ML-r2SCAN with hybrid band edges predicts that amorphous Ba0.5Ti0.5O1.5N0.17 on 4H-SiC (remark: a learned potential made the glass; this method failed a lab check) has an electron barrier from 4H-SiC into Ba<sub>0.5</sub>Ti<sub>0.5</sub>O<sub>1.5</sub>N<sub>0.17</sub> of 0.31 eV.
ML-r2SCAN with HSE06 band edges gives the AlN(0001)–VB<sub>2</sub> interface (remark: this method failed a lab check) an n-type Schottky barrier height of 2.80 eV.